ML estimates for materials that may not exist:

Q: What does ML-DFT (r2SCAN) give for Zn6Si5NiRu3Pt [Cc]?
A: The E_form is -0.39 eV per atom.

Q: What does ML-DFT (r2SCAN) give for a-Co-B-Zr (18 at.% B and 12 at.% Zr, balance Co) (remark: a learned potential made the glass; the modulus is about 15% above a fully relaxed glass's)?
A: The E-modulus is 162 GPa.

Q: What does an ML model of a dielectric-dependent hybrid + spin-orbit coupling give for KNbO3/SrHf0.25Sn0.75O3 on LaInO3(001) (remark: this method failed a lab check)?
A: The valence band discontinuity ΔE_v (positive if higher in the first layer) is 0.76 eV.

Task: estimate the ML-DFT (r2SCAN) result for Ag3In3Mg [Ia-3d].
Answer: plasma energy 6.19 eV

Q: What does ML-DFT (r2SCAN) give for an amorphous SiO2/HfO2 gate stack with 75% Lu–25% Y oxide dipole layer (remark: a learned potential made the glass; this method failed a lab check; the HfO2 is largely crystalline)?
A: The V_th shift is -0.270 V.

Q: What does ML-HSE06+D3 give for BaBi2CaCu2Se6 [P2_1/c]?
A: The predicted bandgap is 1.34 eV.

Q: What does ML-r²SCAN+rVV10 give for the Li(110)/Sn-terminated 211 MAX-type Zr2SnC(0001) interface (remark: this method failed a lab check)?
A: The W_sep is 2.06 J/m2.

Q: What does ML-DFT (r2SCAN) give for amorphous SiO2/HfO2 with an oxide layer of 50% U and 50% Ca (remark: a learned potential made the glass; this method failed a lab check; the HfO2 is largely crystalline)?
A: The V_th shift is -0.396 V.